Q: What does ML-r2SCAN+U give for H4 K2 O12 P4 Zn3 in R3̄m, no. 166 (at 300 kelvin)?
A: The constant-volume volumetric heat capacity ρc_v is 2.0 MJ/(m³ K).

Task: estimate the ML-r2SCAN result for Ca4 H6 O1 in P4₂/nmc, no. 137 (at 300 kelvin).
Answer: constant-volume volumetric heat capacity ρc_v 1.8 MJ/(m³ K)

Q: What does ML-r2SCAN give for As6 O12 Te1 in R3̄, no. 148 (at 300 kelvin)?
A: The constant-volume volumetric heat capacity ρc_v is 2.0 MJ/(m³ K).

Task: estimate the ML-r2SCAN result for Be1 Na2 O2 in P2₁/c, no. 14 (at 300 kelvin).
Answer: constant-volume volumetric heat capacity ρc_v 2.7 MJ/(m³ K)

Task: estimate the ML-r2SCAN+U result for As4 Mg1 Mn1 O12 in C2/c, no. 15 (at 300 kelvin).
Answer: constant-volume volumetric heat capacity ρc_v 2.3 MJ/(m³ K)

Q: What does ML-r2SCAN give for CsNpO4 in P4/mmm (at 300 K)?
A: The constant-volume volumetric heat capacity ρc_v is 1.9 MJ/(m³ K).

Task: estimate the ML-r2SCAN result for Na2 O3 in Fdd2, no. 43 (at 300 kelvin).
Answer: constant-volume volumetric heat capacity ρc_v 2.7 MJ/(m³ K)

Q: What does ML-r2SCAN give for Mg1 S2 Te1 Zn1 in Pm, no. 6 (at 300 kelvin)?
A: The constant-volume volumetric heat capacity ρc_v is 1.6 MJ/(m³ K).

Q: What does ML-r2SCAN give for Cd4 F6 S1 in P4₂/nmc, no. 137 (at 300 kelvin)?
A: The constant-volume volumetric heat capacity ρc_v is 2.5 MJ/(m³ K).

Q: What does ML-r2SCAN give for K1 Mg1 Na1 O2 in C2/c, no. 15 (at 300 kelvin)?
A: The constant-volume volumetric heat capacity ρc_v is 2.3 MJ/(m³ K).

Task: estimate the ML-r2SCAN+rVV10 result for Al2 S2 Se2 Zn1 in P1, no. 1 (at 300 kelvin).
Answer: constant-volume volumetric heat capacity ρc_v 1.6 MJ/(m³ K)

Q: What does ML-r2SCAN give for Au1 F5 Rb2 in P1, no. 1 (at 300 kelvin)?
A: The constant-volume volumetric heat capacity ρc_v is 1.9 MJ/(m³ K).

Task: estimate the ML-r2SCAN result for Cu2 Hg1 S3 Se1 Si1 in Cm, no. 8 (at 300 kelvin).
Answer: constant-volume volumetric heat capacity ρc_v 1.9 MJ/(m³ K)

Q: What does ML-r2SCAN give for NPS in P213 (at 300 K)?
A: The constant-volume volumetric heat capacity ρc_v is 1.6 MJ/(m³ K).

Task: estimate the ML-r2SCAN result for Bi2 Mg1 O4 in P4₂/mbc, no. 135 (at 300 kelvin).
Answer: constant-volume volumetric heat capacity ρc_v 2.1 MJ/(m³ K)

Task: estimate the ML-r2SCAN result for F7 Fe1 Pt1 in P2₁/c, no. 14 (at 300 kelvin).
Answer: constant-volume volumetric heat capacity ρc_v 2.7 MJ/(m³ K)

Q: What does ML-r2SCAN give for N2 O2 Si5 in P2₁, no. 4 (at 300 kelvin)?
A: The constant-volume volumetric heat capacity ρc_v is 1.9 MJ/(m³ K).

Task: estimate the ML-r2SCAN result for La6V2Si3Sn4O20 in Cc (at 300 K).
Answer: constant-volume volumetric heat capacity ρc_v 2.2 MJ/(m³ K)

Q: What does ML-r2SCAN+rVV10 give for Ca1 O1 Se1 Sn1 in Imma, no. 74 (at 300 kelvin)?
A: The constant-volume volumetric heat capacity ρc_v is 1.8 MJ/(m³ K).

Task: estimate the ML-r2SCAN+rVV10 result for Al1 Ba3 Li1 Sb2 Se2 in P2/m, no. 10 (at 300 kelvin).
Answer: constant-volume volumetric heat capacity ρc_v 1.2 MJ/(m³ K)

Q: What does ML-r2SCAN give for Na2 Te1 in Fm3̄m, no. 225 (at 300 kelvin)?
A: The constant-volume volumetric heat capacity ρc_v is 1.3 MJ/(m³ K).

Task: estimate the ML-r2SCAN+U result for Cr2 O4 Si1 in Pnma, no. 62 (at 300 kelvin).
Answer: constant-volume volumetric heat capacity ρc_v 2.6 MJ/(m³ K)

Q: What does ML-r2SCAN give for O13 Rb2 Ti6 in C2, no. 5 (at 300 kelvin)?
A: The constant-volume volumetric heat capacity ρc_v is 2.4 MJ/(m³ K).

Q: What does ML-r2SCAN give for Hf1 O6 Sr1 W1 in P3̄1c, no. 163 (at 300 kelvin)?
A: The constant-volume volumetric heat capacity ρc_v is 2.2 MJ/(m³ K).